According to ML-r2SCAN+SOC, GeF4 (P21/c) has a r²SCAN bandgap including SOC of 6.22 eV.
At the ML-r2SCAN+SOC level, tetragonal I2 Na2 O1 Rb2 (I4/mmm) shows a r²SCAN bandgap including SOC of 2.59 eV.
At the ML-r2SCAN+SOC level, AlGaAs2O8 (P63/m) shows a r²SCAN bandgap including SOC of 3.95 eV.
According to ML-r2SCAN+SOC, monoclinic Nb1 O6 Si1 Y1 (P2_1/m) has a r²SCAN bandgap including SOC of 3.82 eV.